Estimates, from a fitted model

# ML-estimated dielectric constant ε_∞; ML-estimated hardness H [GPa]
Dy2V0.05Ti1.95O7: 5.1, 11.7
Al₀.₄₈La₀.₁₆In₀.₁₃Ga₀.₂₃N: 5.1, 12.3
Ge(Hg₂S₃)₂: 7.4, 1.28
monoclinic RhBr₃ (rhodium(III) bromide) (space group P2₁/c): 6.0, 1.62
Ni0.3Cu0.7O: 6.4, 4.80
In₃Cd₅F₁₉: 2.33, 1.93
cubic Ag₀.₉₉Na₀.₀₁Cl (space group Fm3̄m): 3.94, 0.102
Cs₇Hg₃ICl₁₂: 2.74, 0.419
Y₀.₉₂Ho₀.₀₈TiO₃: 4.28, 11.8
K₂IrSF₁₀: 2.11, 1.67
BeCr₂Se₄: 8.4, 4.23
Pb₁₀S₃O₂₂N₂: 3.94, 1.67
PdP₂S₄: 6.5, 1.64
Ba₂MnO₄: 4.65, 5.5
MgGeAs₂ (magnesium germanium arsenide): 9.7, 5.5
Mo₃SO₉: 4.64, 4.26
Li3LaI6: 4.22, 0.90
IF3: 2.93, 1.65
Hf₀.₉Al₀.₁O₁.₉: 4.28, 12.7
Ba₂Co(ClO)₂: 3.75, 2.94
BeCr2S4: 7.7, 5.9
ZnCr₄NiSe₈: 10.7, 4.07
CdRuSe3: 14.3, 3.09
Nb₄S₁₀: 11.2, 3.67